Every entry in this file is a machine-learned estimate of what the listed functional would return, not a calculated or measured result. Some random noise has been added.

This section concerns Be on a host lattice site at the interface of Ti3Rh5 on Si(111) (remark: an idealized interface), whose interface segregation energy (referenced to the dopant inside the semiconductor, negative if the best interface site attracts it) in ML-predicted r2SCAN is about -1.89 eV.
System: an interstitial Cr atom placed at the BaGe-on-Si(001) interface (remark: an idealized interface); functional: ML-predicted r2SCAN; bulk-to-interface transfer energy (dopant energy at the best interface site minus that in the semiconductor): -1.6 eV.
The ML-predicted r2SCAN number for the dopant segregation energy (best interface site relative to the semiconductor interior, negative if the interface is preferred) of the As_Si substitutional defect located at the Si(110)/IrSn2 (relaxed from COD 9009019) boundary (remark: an idealized interface) is -0.88 eV.
The ML-predicted r2SCAN number for the segregation energy (negative when the best interface site is more stable than a site inside the semiconductor) of As substituting for Si at the interface between PtAl2 and Si(110) (remark: an idealized interface) is about -1.1 eV.
The entry for the amorphous Sn0.6Zn0.4O1.6/Si(001) heterointerface hosting S at an interstitial site (remark: an idealized interface; a learned potential made the glass) records the ML-predicted r2SCAN segregation energy (minimum dopant energy over interface sites minus its energy within the semiconductor) as -2.12 eV.
In the case of one Ga atom in place of a host Si atom at the interface of VN on Si(110) (remark: an idealized interface), the solute segregation energy (energy with the dopant at its preferred interface site less that with it in the semiconductor) from ML-predicted r2SCAN is -0.8 eV.
For the segregation energy for the Al interstitial at the boundary between SiGe(001) and a film of Pt (fcc) (remark: an idealized interface), the ML-predicted r2SCAN value is about -3.71 eV.
[ML-predicted r2SCAN] The bulk-to-interface transfer energy (dopant energy at the best interface site minus that in the semiconductor) for substitutional Te at the interface between Ni2Si and Ge(110) (remark: an idealized interface) is about -2.40 eV.
Checked the ML-predicted r2SCAN interface segregation energy (lowest-energy interface site minus semiconductor bulk site) for a single Fe interstitial at the interface that Si(110) forms with V (remark: an idealized interface) and got -2.24 eV.
With ML-predicted r2SCAN, the minimum segregation energy (interface minus semiconductor interior, at the most favourable site) for Hf4CuSi4 (relaxed from COD 7213544) on Si(110) with a substitutional Zn atom at the interface (remark: an idealized interface) is -2.1 eV.
Method: ML-predicted r2SCAN; property: best-site segregation energy; structure: Mg on the Ge sublattice sitting between the ScIr2 film and the Ge(111) surface (remark: an idealized interface); value: -1.5 eV.
ML-predicted r2SCAN puts the dopant segregation energy (best interface site relative to the semiconductor interior, negative if the interface is preferred) for substitutional Te on the Si site at the interface of Si(001) with an overlayer of alpha-FeSi2 (tetragonal) (remark: an idealized interface) at -1.8 eV.
